ML estimates for real and hypothetical materials.

Calculations on LiAlSiP4O14 in P-6c2 with ML-DFT-r2SCAN (remark: without LO-TO splitting) yield a highest optical phonon frequency at Γ of 1335 cm⁻¹.

Calculations on a TiMo/a-ZrO2 gate stack, with 2 interfacial O atoms per nm² with ML-DFT-r2SCAN (remark: a learned potential made the glass) yield an unrelaxed work of separation of 3.88 J m-2.

With ML-DFT-r2SCAN, we obtain for palladium antimonide (Pd3Sb) in Pmma a bulk modulus B0 of 157 GPa.

With ML-DFT-r2SCAN, we obtain for the (100) surface of Ba3Al2Bi4 in C2/c a specific surface energy of 0.40 J m-2.

With ML-DFT-HSE06, we obtain for Ta14AsAuS4 in P-42m an estimated E_gap of 0.00 eV.

Calculations on the (113) surface of Mg-Ru-Sn compound MgRu2Sn in P4/mmm with ML-DFT-r2SCAN yield a specific surface energy of 1.74 J m-2.

Calculations on the (001) surface of Co5NiPt2 in P4/mmm with ML-BEEF-vdW, on RPBE's structures yield a H adsorption energy (BEEF-vdW) of -0.26 eV.

With an ML model of a dielectric-dependent hybrid+SOC, we obtain for the SrZrO3–BaSnO3 heterointerface on a (001) PbZrO3 substrate (remark: this method failed a lab check) an electron barrier from SrZrO3 into BaSnO3 of -2.93 eV.